Estimates, from a fitted model

For each compound: ML-estimated Poisson's ratio; ML-estimated H_V [GPa]; ML-estimated volume per atom [Å³ per atom]
Cr2 Si1: 0.19 12.0 12.05
K0.9Na0.1F: 0.27 0.387 18.56
Cl3 O2 Ti3 Zr2 (Fm-3m): 0.27 5.4 16.54
HoAs0.25P0.75O4 (I4_1/amd): 0.31 7.3 12.07
Br4 Cu3 O1: 0.30 1.26 22.6
Br7 Na2 P1: 0.30 0.63 31.1
Ge1 V1: 0.20 7.2 14.52
Br3 I1: 0.26 0.67 35.4
Cu2 Ga1 Mn1: 0.33 2.60 13.18
iridium(III) iodide: 0.27 1.60 32.2